Predictions of a model fitted to DFT for possibly hypothetical materials (not simulated directly):

non-crystalline Si₀.₁₂As₀.₃₄Te₀.₄₃Se₀.₁₁ by ML-r2SCAN meta-GGA (remark: a learned potential made the glass) -> static dielectric constant ε0 15.8
IrOY (Pnma, #62) by ML-HSE06 hybrid DFT -> predicted E_gap 0.00 eV
GaAs₀.₃₁₂₅Sb₀.₆₈₇₅/GaAs₀.₅P₀.₅ heterostructure, coherently strained to (110)-oriented InP by ML-HSE06 + SOC (remark: this method failed a lab check) -> conduction-band edge of GaAs₀.₅P₀.₅ above that of GaAs₀.₃₁₂₅Sb₀.₆₈₇₅ -0.36 eV
Be7Bi2SiO6 (Cmcm) by ML-HSE06 hybrid DFT -> predicted E_gap 1.59 eV
InSe(0001) (P6₃/mmc) contacted by NiGe(001) by ML-r2SCAN+rVV10 with HSE06 band edges (remark: this method failed a lab check) -> φBn -0.23 eV
AlMn₃O₆Rh (R3m, #160) by ML-r2SCAN meta-GGA -> static dielectric constant ε0 11.2
La₂O₅Ti (Cmcm, #63), (0 1 1) surface by ML-r2SCAN meta-GGA -> surface formation energy 0.69 J/m²
Ga₆Ti₅ (Immm, #71), (0 1 1) surface by ML-r2SCAN meta-GGA -> work function 4.25 eV
CrF₆Mg (R3̄, #148), (101̄4) surface, from the bulk band edges by ML-r2SCAN meta-GGA -> ionization energy 9.08 eV
NPd₁₂SbSc₆Ta₁₂ (Pmmm, #47) by ML-r2SCAN meta-GGA -> plasma energy 2.83 eV
Bi₄GaPd₁₆Sb₃ (Pmc2₁, #26) by ML-r2SCAN meta-GGA -> plasma energy 3.30 eV
non-crystalline Ge₀.₁₆Se₀.₁₄S₀.₇ by an ML model of a learned potential -> mass per unit volume 2.51 g/cc
Ba₂Ga₁₀Se₁₅Sr₄ (R3m, #160) by ML-r2SCAN+rVV10 -> predicted E_gap 1.31 eV
CuO₃RbY (C2/m, #12) by ML-r2SCAN+U+rVV10 -> shear modulus G 47.8 GPa
Ba₅La₈S₂₁Zn₄ (I4/m, #87) by ML-r2SCAN meta-GGA -> K0 59 GPa
Co₂MoZn₃ (Im3̄m, #229) by ML-r2SCAN meta-GGA -> K0 148 GPa
Cr₁₃S₂ (P1̄, #2), (0 0 1) surface by ML-RPBE -> surface formation energy 0.88 J/m²
Ho₆NdO₁₂Sc (P4̄, #81) by ML-r2SCAN meta-GGA -> ε_elec from r2SCAN 3.97
LaGa₀.₇₅Lu₀.₂₅O₃/BaHf₀.₂₅Ge₀.₇₅O₃ heterostructure, coherently strained to (001)-oriented KTaO₃ by an ML model of a dielectric-dependent hybrid + SOC (remark: this method failed a lab check) -> valence-band edge of LaGa₀.₇₅Lu₀.₂₅O₃ above that of BaHf₀.₂₅Ge₀.₇₅O₃ 0.27 eV
non-crystalline Si-Al (20 at.% Al, balance Si) by ML-r2SCAN meta-GGA (remark: a learned potential made the glass) -> density (d) 3.53 g/cc
F₁₁PbV₂ (Imm2, #44) by ML-HSE06 hybrid DFT -> predicted E_gap 2.91 eV
AuB (I4/mmm, #139) by ML-r2SCAN meta-GGA -> K0 148 GPa
non-crystalline In₀.₉₁Ta₀.₀₉O₁.₅₉ by ML-r2SCAN+rVV10 (remark: a learned potential made the glass) -> formation energy per atom -1.94 eV/atom
BC₉Mn₂ (Amm2, #38) by ML-r2SCAN meta-GGA -> K0 166 GPa
Pm-3m SrTiO3(100) on R-3m LiCoO2(10-14) by ML-r2SCAN+rVV10 with HSE06 band edges -> valence-band edge of SrTiO₃ above that of LiCoO₂ -0.59 eV
BiCsSn (C222₁, #20), (4 0 1) surface, from the bulk band edges by ML-r2SCAN+rVV10 -> ionization energy 3.32 eV
Ti₅Si₃(101̄0) with a PtAs₂(100) overlayer by ML-r2SCAN+rVV10 (remark: this method failed a lab check) -> interfacial work of separation 3.53 J/m²
non-crystalline Si₀.₅₁B₀.₃₆P₀.₁₃O₁.₈₉ by ML-r2SCAN+rVV10 (remark: a learned potential made the glass) -> density (d) 2.13 g/cc
C2/m TaAs2(20-1) on P63/mmc SrCuAs(11-20), fit 3 by ML-r2SCAN+rVV10 with HSE06 band edges (remark: this method failed a lab check) -> φBn 0.46 eV
non-crystalline Hf₀.₂₈N₀.₅₉H₀.₁₃ (ρ = 2.571 g/cm³) by ML-r2SCAN+rVV10 (remark: a learned potential made the glass) -> Young's modulus 203 GPa
O₈Sr₂V₂Zn (P2₁/c, #14) by ML-r2SCAN+U -> shear modulus G 29.7 GPa
amorphous Ca₀.₈La₀.₂O₁.₁/4H-SiC by ML-r2SCAN with hybrid band edges (remark: a learned potential made the glass; this method failed a lab check) -> conduction-edge offset (Ca₀.₈La₀.₂O₁.₁ minus 4H-SiC) -0.56 eV